Estimated by a model fitted to DFT

| formula | space group | system | functional | remark | result |
|---|---|---|---|---|---|
| Al2O3 | - | Sb_int [+1], corundum | estimated HSE06 | - | kinetic barrier to long-range diffusion 1.96 eV |
| crystalline InGaZnO4, with Ga and Zn ordered in rows | - | B occupying one Ga site adjacent to substitutional Ge on the Zn site | ML-HSE06 | - | binding energy when E_F lies at the valence band's top -0.07 eV |
| HfZrO4 | Pc | first-neighbour pair formed by interstitial Mn and the Sc-on-Hf substitution, an ordered alloy | ML-predicted HSE06 | - | binding energy for Sc_Hf(-1) + Mn_i(-1) → Sc_Hf–Mn_i(-2) 0.04 eV |
| rock-salt MgO | - | La on Mg's site next to Nb on Mg's site | ML-HSE06 | shallow levels aren't counted | ε(+4/+3) − E_V 2.12 eV |
| monoclinic HfO2 | - | complex of Cu at an interstitial site and one N atom in an interstitial position at nearest-neighbour separation | ML-predicted HSE06 | - | binding energy (positive if they attract) (Cu_i(+2) + N_i(+2) → Cu_i–N_i(+4)) -0.54 eV |
| wurtzite GaN | P63mc | single C interstitial as a nearest neighbour of Al substituting for Ga | estimated HSE06 | shallow levels aren't counted | ε(0/-1) measured down from the conduction band edge 0.27 eV |
| cuprite Cu2O | - | one Ag atom in place of a host Cu atom directly beside a single Cl interstitial | surrogate HSE06 | - | neutral complex dissociation energy 0.35 eV |
| rutile GeO2 | - | nearest-neighbor pair of N on the O site and Ca replacing a Ge atom | ML-estimated HSE06 | - | defect-pair binding energy for Ca_Ge(0) + N_O(+4) → Ca_Ge–N_O(+4) 3.53 eV |